Surrogate-model predictions

{"compound": "C2/c Cu6Sn5(001) on P21/m HfTe3(001)", "method": "surrogate r²SCAN+rVV10", "work of separation [J/m^2]": 0.8}